{"compound": "melt-quenched amorphous Ge₁₃Te₆₇Se₂₀ (at.%)", "method": "ML-r²SCAN with HSE06's shift", "remark": "a learned potential made the glass; this method failed a lab check", "predicted optical band gap (Tauc) [eV]": 0.70}
{"compound": "melt-quenched amorphous (La₂O₃)₀.₄₄₉(ZrO₂)₀.₅₅₁", "method": "ML-r²SCAN with HSE06's shift", "remark": "a learned potential made the glass; this method failed a lab check", "predicted optical band gap (Tauc) [eV]": 5.17}
{"compound": "melt-quenched amorphous (MgO)₀.₅₂₇(Al₂O₃)₀.₂₀₉(B₂O₃)₀.₁₄₂(CaO)₀.₁₂₂", "method": "ML-r²SCAN with HSE06's shift", "remark": "a learned potential made the glass; this method failed a lab check", "predicted optical band gap (Tauc) [eV]": 5.41}
{"compound": "melt-quenched amorphous (La₂O₃)₀.₅₆₆(Al₂O₃)₀.₂₀₄(SrO)₀.₂₃", "method": "ML-r²SCAN with HSE06's shift", "remark": "a learned potential made the glass; this method failed a lab check", "predicted optical band gap (Tauc) [eV]": 5.09}
{"compound": "melt-quenched amorphous W₃₉Ge₂₃As₂₉P₉ (at.%)", "method": "ML-r²SCAN with HSE06's shift", "remark": "a learned potential made the glass; this method failed a lab check", "predicted optical band gap (Tauc) [eV]": 1.97}
{"compound": "melt-quenched amorphous (P₂O₅)₀.₄₂₉(HfO₂)₀.₅₇₁", "method": "ML-r²SCAN with HSE06's shift", "remark": "a learned potential made the glass; this method failed a lab check", "predicted optical band gap (Tauc) [eV]": 6.43}
{"compound": "melt-quenched amorphous (HfO₂)₀.₇₄₂(SiO₂)₀.₂₂₇(B₂O₃)₀.₀₃₁", "method": "ML-r²SCAN with HSE06's shift", "remark": "a learned potential made the glass; this method failed a lab check", "predicted optical band gap (Tauc) [eV]": 5.70}
{"compound": "melt-quenched amorphous Ta₂O₅–HfO₂–TiO₂–ZrO₂ (75.4 mol% Ta₂O₅, 8.8 mol% HfO₂, 8.8 mol% TiO₂, 7 mol% ZrO₂)", "method": "ML-r²SCAN with HSE06's shift", "remark": "a learned potential made the glass; this method failed a lab check", "predicted optical band gap (Tauc) [eV]": 4.60}
{"compound": "amorphous Ti57Ge37Pb6 oxide", "method": "ML-r²SCAN with HSE06's shift", "remark": "a learned potential made the glass; this method failed a lab check", "predicted optical band gap (Tauc) [eV]": 4.18}
{"compound": "Al₂O₃–SiO₂–ZrO₂–In₂O₃ glass (46.9 mol% Al₂O₃, 21.9 mol% SiO₂, 21.9 mol% ZrO₂, 9.4 mol% In₂O₃)", "method": "ML-r²SCAN with HSE06's shift", "remark": "a learned potential made the glass; this method failed a lab check", "predicted optical band gap (Tauc) [eV]": 5.00}
{"compound": "melt-quenched amorphous (P₂O₅)₀.₄₇₁(ZrO₂)₀.₂₉₄(SiO₂)₀.₂₃₅", "method": "ML-r²SCAN with HSE06's shift", "remark": "a learned potential made the glass; this method failed a lab check", "predicted optical band gap (Tauc) [eV]": 5.96}
{"compound": "melt-quenched amorphous B₀.₅₈Lu₀.₄₂O₁.₀₅N₀.₃", "method": "ML-r²SCAN with HSE06's shift", "remark": "a learned potential made the glass; this method failed a lab check", "predicted optical band gap (Tauc) [eV]": 4.82}
{"compound": "melt-quenched amorphous (ZrO₂)₀.₄₃₃(BaO)₀.₂₄₄(Y₂O₃)₀.₁₁₁(GeO₂)₀.₂₁₁", "method": "ML-r²SCAN with HSE06's shift", "remark": "a learned potential made the glass; this method failed a lab check", "predicted optical band gap (Tauc) [eV]": 5.30}
{"compound": "melt-quenched amorphous In₃₈Si₂₉Se₃₃ (at.%)", "method": "ML-r²SCAN with HSE06's shift", "remark": "a learned potential made the glass; this method failed a lab check", "predicted optical band gap (Tauc) [eV]": 0.72}
{"compound": "amorphous Ti29Te71", "method": "ML-r²SCAN with HSE06's shift", "remark": "a learned potential made the glass; this method failed a lab check", "predicted optical band gap (Tauc) [eV]": 1.05}
{"compound": "amorphous Fe90Ca7Lu3 oxide", "method": "ML-r²SCAN with HSE06's shift", "remark": "a learned potential made the glass; this method failed a lab check", "predicted optical band gap (Tauc) [eV]": 3.85}